formula, symmetry, system, theory, result
PaCu3Te3S, R3m, T = 300 K, ML-r2SCAN, median v_g of heat-carrying phonons 1.61 km/s
InCa3O3, C2/m, -, ML-r2SCAN, rms electron group velocity at E_F 6.62 ×10⁵ m/s
Ba2Zn3O5, Immm, -, ML-r2SCAN, elastic tensor component C11 187 GPa
I4/mcm Ba3SiO5(110) on Fm-3m TbN(100), -, -, ML-r2SCAN+rVV10, shortest nearest-neighbour distance across the interface 2.26 Å